Estimated by a model fitted to DFT

With ML-estimated r2SCAN+rVV10, we obtain for C2/m Ni3Sn4(100) on Fm-3m NbN(100) a work of separation per unit area of 2.3 J/m^2. With ML-estimated r2SCAN+rVV10, we obtain for MoC (11-20) deposited on Ti (0001) a work of separation per unit area of 6.1 J/m^2. With ML-estimated r2SCAN+rVV10, we obtain for In<sub>6</sub>S<sub>7</sub> (100) deposited on NdGaO<sub>3</sub> (001) a work of separation per unit area of 1 J/m^2. With ML-estimated r2SCAN+rVV10, we obtain for TiB (001) deposited on Pt (100) a work of separation per unit area of 5.7 J/m^2.